junction between Ga0.75In0.25As and InP on In0.25Al0.75P(001); ML-HSE06+SOC (remark: this method failed a lab check); ΔE_c (InP relative to In0.25Ga0.75As) 0.05 eV
In0.0625Al0.9375Sb/In0.125Al0.1875Ga0.6875Sb on InAs0.9375Sb0.0625(001); ML-HSE06+SOC (remark: this method failed a lab check); ΔE_c (In0.125Al0.1875Ga0.6875Sb relative to In0.0625Al0.9375Sb) -0.34 eV